Estimates, from a fitted model

Columns: ML-estimated elastic constant C11 [GPa]; ML-estimated average volume per atom [Å³]; ML-estimated Debye temperature [K]; ML-estimated H_V [GPa]
Yb0.03Tb0.97P, 203 23.0 348 6.4
Zr3HfSnS9, 97 23.2 250 2.6
RbGaSe2, 46.2 30.2 174 1.2
Nb3C5, 598 10.22 782 28
AlSe (aluminum monoselenide), 102 24.3 243 1.8
Mn0.98Mg0.008Cd0.002Ca0.01CO3, 223 10.35 526 2.4
Ce1.94Nd0.06Si2.949 [I-43d], 143 21.7 336 5.8
Hg1.4Tl0.6, 41.4 25.3 72.8 0.38
CrPdRu, 320 13.74 412 2.9
KCaF3, 111 16.75 419 0.9
Ca0.98Nd0.02, 26.6 44.3 228 0.35
Mg0.87Ge0.13, 73 21.9 368 2.1
Sr3Ho2ZrFeCl18, 45.8 25.9 218 1.3
Y1.8Sn5.2S3, 92 25.0 227 2.0
Sb0.97Bi0.03, 91 30.6 200 0.66
GaN0.98O0.02, 352 11.45 626 16
Cs1.59Rb0.41, 3.60 107.0 43.2 0.19
YPd, 126 21.6 244 1.7
Ni4Pd9Cu7, 218 13.00 312 2.5
Rh1.5Co0.5Cr3O12, 124 13.42 379 5.5
BiS (bismuth monosulfide), 78 26.7 165 1.0
ErTa22Nb2, 262 18.53 256 2.7
Na3NdAs2, 78 24.1 291 2.5
Mn0.98Mg0.0098Fe0.0002Ca0.01CO3, 224 10.33 530 2.3
NbMnV, 284 14.54 399 7.7
Fe2.925Sr0.081Mg0.069Al1.9Ge2.55Ni0.45O12, 276 10.21 607 11
CoCuMoO4, 165 11.93 355 5.5
Ga0.0752Fe0.8648O, 246 10.25 474 6.2
LiBrO3, 67 13.27 322 2.6
ZrSiSe4, 93 24.8 224 3.0
Dy1.3Ho0.7Ti2O7, 332 11.85 513 11
Gd2Ti2S7, 124 20.1 323 3.2